# Machine-learning estimates for materials that may not exist

MgSeO4 [C2/m], (110) surface / ML-r²SCAN+rVV10 / E_vac − E_VBM 7.8 eV